Q: What does ML-r²SCAN with HSE06 band edges give for a Fe atom occupying a Zn lattice site (FeZn) in S4SeZn5 (I-4m2) (remark: further charges may be stable)?
A: The (+/0) defect level above the top of the valence band is 0.8 eV.

Q: What does ML-r²SCAN+rVV10 with HSE06 band edges give for a W atom occupying a K lattice site (WK) in BeK2Te2 (Ibam) (remark: further charges may be stable)?
A: The (+/0) defect level above the top of the valence band is 1.3 eV.

Task: estimate the ML-r²SCAN with HSE06 band edges result for the P self-interstitial (P_i) in Ca2P2Se6 (R-3) (remark: further charges may be stable).
Answer: (+/0) defect level above the top of the valence band 1.3 eV

Q: What does ML-r²SCAN+rVV10 with HSE06 band edges give for a H vacancy (VH) in C6H12O2 (P-1) (remark: further charges may be stable)?
A: The (+/0) defect level above the top of the valence band is 1.8 eV.

Q: What does ML-r²SCAN with HSE06 band edges give for an Al atom occupying a Ge lattice site (AlGe) in Ge2O6Si (C2/c) (remark: further charges may be stable)?
A: The (+/0) defect level above the top of the valence band is 0.7 eV.

Task: estimate the ML-HSE06 result for a H interstitial defect (H_i) in strontium germanate (C2221) (remark: further charges may be stable).
Answer: (+/0) defect level above the top of the valence band 4.2 eV

Task: estimate the ML-DD-RSH-CAM result for an As vacancy (VAs) in As2BeSn (I-42d) (remark: further charges may be stable).
Answer: (+/0) defect level above the top of the valence band 0.4 eV

Task: estimate the ML-HSE06 result for a Pt vacancy (VPt) in Pt3S12Sr4Zr (I4mm) (remark: further charges may be stable).
Answer: (+/0) defect level above the top of the valence band 0.7 eV

Task: estimate the ML-HSE06 result for Mn on Ga's site in Ba2GaGeN (P21/m) (remark: further charges may be stable).
Answer: (+/0) defect level above the top of the valence band 0.0 eV

Task: estimate the ML-HSE06 result for a Cl atom occupying an O lattice site (ClO) in titania (I41/amd) (remark: further charges may be stable).
Answer: (+/0) defect level above the top of the valence band 3.7 eV

Task: estimate the ML-HSE06 result for the Cl self-interstitial (Cl_i) in Cl2Mo3O16Si4 (I-4m2) (remark: further charges may be stable).
Answer: (+/0) defect level above the top of the valence band 1.8 eV

Task: estimate the ML-r²SCAN+rVV10 with HSE06 band edges result for Nd on Cd's site in Cd4Se3S (Pmn21) (remark: further charges may be stable; 4f levels left out).
Answer: (+/0) defect level above the top of the valence band 1.7 eV

Q: What does ML-HSE06 give for a vanadium atom occupying a Zr lattice site in PZT 50/50 (R3m) (remark: further charges may be stable)?
A: The (+/0) defect level above the top of the valence band is 1.7 eV.

Task: estimate the ML-HSE06 result for a Ca atom occupying a Pd lattice site (CaPd) in AgO2Pd (C2/m) (remark: further charges may be stable).
Answer: (+/0) defect level above the top of the valence band 0.4 eV

Task: estimate the ML-HSE06 result for a Sn-on-Zr antisite (SnZr) in O12Si2Sn2TiZr (P-31c) (remark: further charges may be stable).
Answer: (+/0) defect level above the top of the valence band 0.4 eV

Q: What does ML-r²SCAN with HSE06 band edges give for a Ni atom occupying a Cu lattice site (NiCu) in Cu3NbS2Se2 (Cmm2) (remark: further charges may be stable)?
A: The (+/0) defect level above the top of the valence band is 0.5 eV.

Q: What does ML-r²SCAN+rVV10 with HSE06 band edges give for an I atom occupying a Se lattice site (ISe) in AgRbSe4 (P212121) (remark: further charges may be stable)?
A: The (+/0) defect level above the top of the valence band is 0.7 eV.

Q: What does ML-DD-RSH-CAM give for a vanadium atom occupying a Li lattice site in Li2S3SeTl2 (C2) (remark: further charges may be stable)?
A: The (+/0) defect level above the top of the valence band is 2.5 eV.

Q: What does ML-r²SCAN with HSE06 band edges give for a Fe atom occupying a Li lattice site (FeLi) in HfLi2MgN4Zr (P2/c) (remark: further charges may be stable)?
A: The (+/0) defect level above the top of the valence band is 2.1 eV.

Q: What does ML-HSE06 give for Nb on Cu's site in NdCuS2 (P21/c) (remark: further charges may be stable; 4f levels left out)?
A: The (+/0) defect level above the top of the valence band is 1.4 eV.

Task: estimate the ML-DD-RSH-CAM result for a S-on-Cd antisite (SCd) in As3Cd2Ga3S3Zn (Pmm2) (remark: further charges may be stable).
Answer: (+/0) defect level above the top of the valence band 0.4 eV

Task: estimate the ML-HSE06 result for a Sn-on-Mg antisite (SnMg) in Cs2MgS4Sn (I-4) (remark: further charges may be stable).
Answer: (+/0) defect level above the top of the valence band 1.7 eV

Task: estimate the ML-r²SCAN with HSE06 band edges result for a Ba atom occupying a Cs lattice site (BaCs) in Cs3H5Zn (I4/mcm) (remark: further charges may be stable).
Answer: (+/0) defect level above the top of the valence band 3.3 eV

Task: estimate the ML-r²SCAN with HSE06 band edges result for a C atom occupying a N lattice site (CN) in BaN2Zr (P4/nmm) (remark: further charges may be stable).
Answer: (+/0) defect level above the top of the valence band 0.5 eV

Q: What does ML-r²SCAN with HSE06 band edges give for a Ti vacancy (VTi) in Ba3O7Ti2 (I4/mmm) (remark: further charges may be stable)?
A: The (+/0) defect level above the top of the valence band is 0.9 eV.

Q: What does ML-DD-RSH-CAM give for Ti on Nb's site in CuNbO3 (C2/m) (remark: further charges may be stable)?
A: The (+/0) defect level above the top of the valence band is 0.8 eV.

Q: What does ML-r²SCAN with HSE06 band edges give for the Cd self-interstitial (Cd_i) in cadmium gallate (Imma) (remark: further charges may be stable)?
A: The (+/0) defect level above the top of the valence band is 2.6 eV.

Task: estimate the ML-HSE06 result for a Fe atom occupying a Hf lattice site (FeHf) in F5HfRb (Cmce) (remark: further charges may be stable).
Answer: (+/0) defect level above the top of the valence band 1.4 eV

Task: estimate the ML-HSE06 result for a Sn-on-Sc antisite (SnSc) in S7Sc2Sn2 (Fd-3m) (remark: further charges may be stable).
Answer: (+/0) defect level above the top of the valence band 1.2 eV

Task: estimate the ML-r²SCAN with HSE06 band edges result for a H interstitial defect (H_i) in lithium hexatitanate (C2/m) (remark: further charges may be stable).
Answer: (+/0) defect level above the top of the valence band 3.9 eV

Task: estimate the ML-HSE06 result for a Cl atom occupying a S lattice site (ClS) in zirconium trisulfide (Cmcm) (remark: further charges may be stable).
Answer: (+/0) defect level above the top of the valence band 1.7 eV

Task: estimate the ML-HSE06 result for a N atom occupying an O lattice site (NO) in O7Sr4Zn2 (P21/c) (remark: further charges may be stable).
Answer: (+/0) defect level above the top of the valence band 1.2 eV